A fitted model's guesses for known or invented materials

MgAsSi₂Al₂ (space group No. 99); ML-r²SCAN; 12 component of the elastic stiffness tensor in Voigt notation 51 GPa
Mg2Sc5Ta4Al6Cu3 (space group Pmc21); ML-r²SCAN; interband imaginary permittivity ε″ at 1.5 eV 29.4
Mo₃P/ZnTe (001); ML-r²SCAN with HSE06 band edges (remark: this method failed a lab check); p-type Schottky barrier height 0.56 eV
CaSr₃Mg₂S₆ (space group No. 12); ML-r²SCAN+rVV10; CB1–CB2 separation 0.46 eV
In₄CuPt₅ (space group No. 164); ML-r²SCAN; product of resistivity and mean free path 11.9 ×10⁻¹⁶ Ω m²
La2GeWO8 (space group I-4); ML-r²SCAN; stabilisation energy of the electron polaron 299 meV
CsUO2(SeO3)Cl (space group P21/c); ML-r²SCAN+rVV10; electron effective mass along c 33 m₀
Ba₄P₂O (space group No. 139); ML-r²SCAN+rVV10; E(VB) − E(VB−1) 0.003 eV